At the ML-DFT (r2SCAN) level, the (11-20) face of Hf3Zn2Ga4Rh17 [R-3, No. 148] shows a γ_surf of 2.14 J m⁻². According to ML-DFT (r2SCAN), the (103) face of Mn3BeSi4 [P4/mmm, No. 123] has a γ_surf of 1.77 J m⁻².